These calculated values have been blurred a little, so none is exact

c-Si, Pt_{Si}-Te_{Si} pair by approximate HSE06 -> transition level above valence band (+2/+1) 0.79 eV